| compound | space group | system | method | remark | result |
|---|---|---|---|---|---|
| Ag6Nb2Cs3F22 | I4/mmm | - | ML-r²SCAN+rVV10 | - | elastic shear modulus 13 GPa |
| Pd(001) on Co-ended CoSi(111) (FeSi structure) | - | - | ML-r²SCAN+rVV10 | this method failed a lab check | work of separation W_sep 4.0 J m⁻² |
| crystalline Ti3Ir deposited on a-HfSiO4, with 2 interfacial O atoms per nm² | - | - | ML-r²SCAN | a learned potential made the glass; this method failed a lab check | effective workfunction Φ_eff 4.0 eV |
| a-Sb20Te56Se24 (at.%) | - | - | ML-r²SCAN+D3 | a learned potential made the glass | energy of formation per atom 0.0 eV atom⁻¹ |
| Hf3ZrN2 | P-3m1 | - | ML-r²SCAN | - | predicted electronic band gap 0.0 eV |
| Y15La4Ca | P3m1 | - | ML-r²SCAN | - | ρ(300 K) 148 μΩ cm |
| Nb2Se on Si(001), with segregated Te | - | - | ML-r²SCAN with HSE06 band edges | this method failed a lab check | E_c − E_F at the interface 0.4 eV |
| Al3Cu10AsPd5 | I4/mcm | - | ML-PBEsol | - | elastic shear modulus 50 GPa |
| amorphous Ge46Zr26Al16Ta12 oxide | - | - | ML-r²SCAN with HSE06's shift | a learned potential made the glass; this method failed a lab check | predicted Tauc optical gap 5.1 eV |
| IrV2B2 | Pnnm | Ir_B + B_Ir antisite pair, charge: 0 | ML-r²SCAN+rVV10 | - | swap energy ΔE_swap for two nearby atoms 2.8 eV |
| InGeSe | P3_121 | T/K = 300 | ML-r²SCAN+rVV10 | - | lattice thermal conductivity without isotope scattering 6 W/(m K) |
| GaAlBaTeO6 | C2 | - | ML-r²SCANh | - | ΔH_f -2.4 eV atom⁻¹ |
| cubic ZrMo2(110) deposited on hexagonal WC(10-10), coincidence cell 2 | - | - | ML-r²SCAN+rVV10 | this method failed a lab check | work of separation W_sep 5.3 J m⁻² |
| ZrHf2Mg3N6(010) surface | C2/m | - | ML-r²SCAN | - | E_vac − E_VBM 4.2 eV |
| Hf4P3AsSe4 | Pmm2 | - | ML-r²SCAN | - | ρ(300 K) 30 μΩ cm |
| AlGaAg2O4 | P-3m1 | H_{O} | ML-r²SCAN with HSE06 band edges | further charges may be stable | (0/+) charge transition level above the VBM 2.1 eV |
| Co9Ta3Te10S2 | I-4m2 | - | ML-r²SCAN | - | elastic shear modulus 23 GPa |
| I4/mmm K2HgO2(001) on P41212 SiO2(001) | - | - | ML-r²SCAN+rVV10 with HSE06 band edges | - | VBM of the film relative to the substrate 2.8 eV |
| TaRb2F7 | Fm-3m | - | ML-r²SCAN | - | ΔH_f -3.5 eV atom⁻¹ |
| film of V2Ga5 on CdTe(001) | - | - | ML-r²SCAN | - | specific interfacial energy 1.0 J m⁻² |
| Sr2OI | Cmce | - | ML-r²SCAN+rVV10 | - | Drude plasma frequency 1.6 eV |
| a-Zn13C65N5H17 (at.%, mass density 2.733 g cm⁻³) | - | - | ML-r²SCAN+rVV10 | a learned potential made the glass | ΔE_form 0.3 eV atom⁻¹ |
| NiMgSrF6 | P-31c | - | ML-r²SCAN+U | - | elastic shear modulus 31 GPa |
| C15 ScNi2(110)/rhombohedral BiI3(01-12) | - | - | ML-r²SCAN+rVV10 with HSE06 band edges | this method failed a lab check | E_c − E_F at the interface 0.4 eV |
| a-(SiO2)0.702(Al2O3)0.17(SrO)0.129 | - | - | ML-HSE06 | a learned potential made the glass | predicted E_gap (incl. tail states) 5.6 eV |
| a-(Ta2O5)0.676(Bi2O3)0.176(TiO2)0.148 | - | - | ML-r²SCAN | a learned potential made the glass | static dielectric constant ε_0 22 |
| 1L SnS2 supported on Ru(10-10) | - | - | ML-r²SCAN+rVV10 with HSE06 band edges | this method failed a lab check | E_c − E_F at the interface 0.8 eV |
| amorphous W51Al35Zr8Nb6 oxide | - | - | ML-r²SCAN+rVV10 | a learned potential made the glass | ΔE_form -2.6 eV atom⁻¹ |
| film of Zr2Cu on AlGaSb2(001) | - | - | ML-r²SCAN | - | specific interfacial energy -0.3 J m⁻² |
| a-Ge45Te36Se19 (at.%) | - | - | ML-r²SCAN+rVV10 | a learned potential made the glass | mass per unit volume 5.2 g cm⁻³ |
| film of ScGa3 on c-BN(110) | - | - | ML-r²SCAN with HSE06 band edges | this method failed a lab check | E_c − E_F at the interface 2.6 eV |
| SnIrAs | Pmn2_1 | neutral V_{Sn}, tin-rich environment | ML-r²SCAN | - | defect formation energy 2.8 eV |